BiY6S4 (Cmcm) | ML-r2SCAN meta-GGA | stiffness matrix element C33 140 GPa
ordered Hf0.5Ti0.5B4Ir (Pbam, #55) | ML-r2SCAN meta-GGA | stiffness matrix element C33 534 GPa
CuCo2(AsO4)2 (P-1, #2) | ML-r2SCAN+U | stiffness matrix element C33 135 GPa
LaNi2Co2 (I4/mmm, #139) | ML-r2SCAN meta-GGA | stiffness matrix element C33 158 GPa